Machine-learning estimates, not calculations

Formula & Theory & Remark & W_sep [J m-2] \\
\hline
hexagonal CdSe(10-10) deposited on orthorhombic SrCaGe(001) & ML-predicted r2SCAN+rVV10 & - & 1.14 \\
CsCl-type ErMg(100) deposited on tetragonal Sn(101) & ML-predicted r2SCAN+rVV10 & - & 2.53 \\
body-centered cubic Nb(110) deposited on D8m W5Si3(100) & ML-predicted r2SCAN+rVV10 & - & 3.5 \\
monoclinic Ni3Sn4(20-1) deposited on trigonal MgCl2(0001) & ML-predicted r2SCAN+rVV10 & this method failed a lab check: work of separation & 0.24 \\
tetragonal Mo3B2(110) deposited on TiSi2(021) [Cmcm] & ML-predicted r2SCAN+rVV10 & - & 4.33 \\
hexagonal AlB2(10-12) deposited on rhombohedral CsICl2(10-11) & ML-predicted r2SCAN+rVV10 & this method failed a lab check: work of separation & 1.54 \\
Fm-3m Rh2P(100) on Fd-3m LaMg2(100) & ML-predicted r2SCAN+rVV10 & - & 3.96 \\
Pm-3m LuMg(110) on C2/m BaBiO3(10-1) & ML-predicted r2SCAN+rVV10 & this method failed a lab check: work of separation & 4.66 \\
skutterudite IrAs3(100) deposited on tetragonal Ba2ZnN2(001) & ML-predicted r2SCAN+rVV10 & - & 1.27 \\
orthorhombic MoGe2(100) deposited on orthorhombic CuSe2(010) & ML-predicted r2SCAN+rVV10 & - & 1.36 \\
TaN(10-10) [P-6m2] deposited on orthorhombic PtGe2(101) & ML-predicted r2SCAN+rVV10 & - & 1.47 \\
cubic Mg2Sn(111) deposited on rhombohedral BaSiF6(11-20) & ML-predicted r2SCAN+rVV10 & - & 0.48 \\
Fm-3m Al(110) on Pm-3m CsHgF3(110) & ML-predicted r2SCAN+rVV10 & this method failed a lab check: work of separation & 2.35 \\
orthorhombic Mo2C(101) deposited on cubic LaH2(111) & ML-predicted r2SCAN+rVV10 & - & 2.58 \\
R-3m LaCuO2(01-12) on Cmce Bi2TeO6(110) & ML-predicted r2SCAN+rVV10 & - & 1.04 \\
tetragonal VNi3(101) deposited on monoclinic MgGeO3(110) & ML-predicted r2SCAN+rVV10 & this method failed a lab check: work of separation & 1.65 \\